Machine-learning estimates, not calculations

Compound & Method & Remark & W_sep [J/m^2] \\
\hline
R-3m PtCoO2(01-12) on P63/mmc Zr3Al3C5(0001) & surrogate r2SCAN+rVV10 & - & 3.18 \\
I-42d cadmium tin phosphide (100) on Fm-3m strontium sulfide (100) & surrogate r2SCAN+rVV10 & - & 0.33 \\
Fd-3m bismuth iridate (100) on Cmcm zirconium monosilicide (010) & surrogate r2SCAN+rVV10 & - & 1.98 \\
P2₁/m tantalum triselenide (10-1) on Fm-3m lanthanum bismuthide (100) & surrogate r2SCAN+rVV10 & - & 0.55 \\
P4/mmm FePt(001) on P6/mmm SrPd5(10-10) & surrogate r2SCAN+rVV10 & - & 3.78 \\
I4/mmm Gd2BiO2(101) on Im-3m K(110) & surrogate r2SCAN+rVV10 & - & 0.92 \\
tantalum(110) on vanadium nitride (001) & surrogate r2SCAN+rVV10 & this method has passed no lab check, and failed one on pairs that react & 3.28 \\
Fm-3m HfB12(111) on F-43m CdTe(111)B & surrogate r2SCAN+rVV10 & this method failed a lab check: work of separation & 1.12 \\
Pm-3m trinickel silicide (100) on Pm-3m SmRh(100) & surrogate r2SCAN+rVV10 & - & 4.62 \\
C2/m NbTe2(20-1) on Fm-3m Cu(110) & surrogate r2SCAN+rVV10 & - & 1.3 \\
I4/m Ti₅Te₄(110) on F-43m NiMnSb(100) & surrogate r2SCAN+rVV10 & - & 1.59 \\
P4/mbm RbAlF4(001) on F-43m GaN(100) & surrogate r2SCAN+rVV10 & - & 0.37 \\
Fddd titanium disilicide (111) on Fd-3m silicon(100) & surrogate r2SCAN+rVV10 & this method failed a lab check: work of separation & 2.02 \\
F-43m zinc sulfide (100) on I4₁/a strontium molybdate (001) & surrogate r2SCAN+rVV10 & - & 0.84 \\
I4/mmm Gd₂BiO₂(001) on I4/mmm bismuth oxyselenide (112) & surrogate r2SCAN+rVV10 & this method failed a lab check: work of separation & 2.36 \\
R-3m MoB2(01-12) on Fm-3m Pt(111) & surrogate r2SCAN+rVV10 & - & 4.24 \\